Estimated by a model fitted to DFT

* SiC [P6₃mc], interstitial Ni diffusion, 4H, 2+ charge state: ML-predicted HSE06 hybrid DFT migration barrier 2.38 eV
* m-HfO₂, complex of Co at an interstitial site and Sc substituting for Hf: surrogate HSE06 hybrid DFT (remark: shallow levels aren't counted) E_c − ε(-1/-2) 0.39 eV